ML estimates for known or invented materials:

Compound	Space group	Functional	Formation energy [eV/atom]
Mg3TeS2	Pca21	ML-r2SCAN+rVV10	-1.43